# Neural-network predictions for possibly hypothetical materials

Sr4RhZn in I4/mcm was studied in ML-DFT (r2SCAN), where its resistivity × MFP, worst axis equals 33.8 ×10⁻¹⁶ Ω m².